Estimated by a model fitted to DFT

Q: What does estimated r2SCAN+rVV10 give for YF3(111) (β-YF3 structure) with a La(111) overlayer (remark: this method failed a lab check: a work of adhesion's change between two substrates)?
A: The work of separation is 1 J/m².

Q: What does estimated r2SCAN+rVV10 give for pyrite-type PdAs2(111) on a hexagonal Ti(0001) substrate?
A: The work of separation is 3.9 J/m².

Task: estimate the estimated r2SCAN+rVV10 result for fcc Ac(111) on a L21 Co2MnAl(111) substrate.
Answer: work of separation 3.4 J/m²

Task: estimate the estimated r2SCAN+rVV10 result for Sn-terminated SrSnO3(010) (orthorhombic perovskite structure) with a RuAl(110) overlayer (remark: this method failed a lab check: a work of adhesion's change between two substrates).
Answer: work of separation 2.4 J/m²

Task: estimate the estimated r2SCAN+rVV10 result for rhombohedral Ni3C(01-12) on a rhombohedral TlBiTe2(0001) substrate (remark: this method failed a lab check: work of separation).
Answer: work of separation 1.6 J/m²

Task: estimate the estimated r2SCAN+rVV10 result for rock-salt ThP(100) on an orthorhombic CrB(010) substrate.
Answer: work of separation 3.6 J/m²

Q: What does estimated r2SCAN+rVV10 give for orthorhombic Nb3B4(001) on a tetragonal SnO2(110) substrate (remark: this method failed a lab check: work of separation)?
A: The work of separation is 3.3 J/m².

Q: What does estimated r2SCAN+rVV10 give for rhombohedral MoS2(0001) on a hexagonal Na3Sb(10-10) substrate?
A: The work of separation is 0.3 J/m².

Q: What does estimated r2SCAN+rVV10 give for zinc-blende ZnTe(110) on a tetragonal Cu2ZnGeS4(110) substrate?
A: The work of separation is 0.7 J/m².

Task: estimate the estimated r2SCAN+rVV10 result for B2 PrMg(110) on a tetragonal Nb3B2(100) substrate.
Answer: work of separation 2.8 J/m²

Task: estimate the estimated r2SCAN+rVV10 result for Y-terminated YB2(0001) (aluminium diboride structure) with a Ca(111) overlayer (remark: this method has passed no lab check, and failed one on pairs that react).
Answer: work of separation 1.3 J/m²

Task: estimate the estimated r2SCAN+rVV10 result for bcc Na(110) on a hexagonal AuSn(10-10) substrate.
Answer: work of separation 1.4 J/m²